{"compound": "Ga2 Ir1 Mg6", "space_group": "P6̄2m", "method": "ML-DFT-r2SCAN", "imaginary part of the dielectric constant due to interband transitions at 2 eV": 23.1}
{"compound": "Ag2 Ca1 Si4", "space_group": "C2/m", "method": "ML-DFT-r2SCAN", "imaginary part of the dielectric constant due to interband transitions at 2 eV": 20.6}
{"compound": "Ca1 Mg2 Ni2", "space_group": "I4/mmm", "method": "ML-DFT-r2SCAN", "imaginary part of the dielectric constant due to interband transitions at 2 eV": 18.5}
{"compound": "CsKTlAg2Cl7", "space_group": "I4/mmm", "method": "ML-r²SCAN+rVV10", "imaginary part of the dielectric constant due to interband transitions at 2 eV": 1.18}
{"compound": "Nb6Te8Au3S4", "space_group": "P-3", "method": "ML-DFT-r2SCAN", "imaginary part of the dielectric constant due to interband transitions at 2 eV": 12.9}
{"compound": "Au2Ga2Sn", "space_group": "P63/mmc", "method": "ML-DFT-r2SCAN", "imaginary part of the dielectric constant due to interband transitions at 2 eV": 30.3}
{"compound": "Tl2GeTe5", "space_group": "I4/mcm", "method": "ML-r²SCAN+rVV10", "imaginary part of the dielectric constant due to interband transitions at 2 eV": 13.8}
{"compound": "B2 Ba1 Rh1 Ru1", "space_group": "I4̄m2", "method": "ML-DFT-r2SCAN", "imaginary part of the dielectric constant due to interband transitions at 2 eV": 10.2}
{"compound": "Ge10 Hf18 Mo5 Pt27", "space_group": "Cm", "method": "ML-DFT-r2SCAN", "imaginary part of the dielectric constant due to interband transitions at 2 eV": 21.9}
{"compound": "AlZn11GaFe2Rh3", "space_group": "P4mm", "method": "ML-DFT-r2SCAN", "imaginary part of the dielectric constant due to interband transitions at 2 eV": 22.4}
{"compound": "AcLu3Sc4Al4", "space_group": "P4mm", "method": "ML-DFT-r2SCAN", "imaginary part of the dielectric constant due to interband transitions at 2 eV": 21.4}
{"compound": "Ba2Ir2O2B", "space_group": "C2/m", "method": "ML-DFT-r2SCAN", "imaginary part of the dielectric constant due to interband transitions at 2 eV": 6.07}
{"compound": "Au6 Ba1 Si4", "space_group": "P1", "method": "ML-DFT-r2SCAN", "imaginary part of the dielectric constant due to interband transitions at 2 eV": 20.0}
{"compound": "Au6In5Al", "space_group": "Immm", "method": "ML-DFT-r2SCAN", "imaginary part of the dielectric constant due to interband transitions at 2 eV": 16.9}
{"compound": "Mn21Ga15Cu10Ru14", "space_group": "P212121", "method": "ML-DFT-r2SCAN", "imaginary part of the dielectric constant due to interband transitions at 2 eV": 23.3}
{"compound": "C10 Dy21 Ge7 Sr1", "space_group": "Cmcm", "method": "ML-DFT-r2SCAN", "imaginary part of the dielectric constant due to interband transitions at 2 eV": 15.1}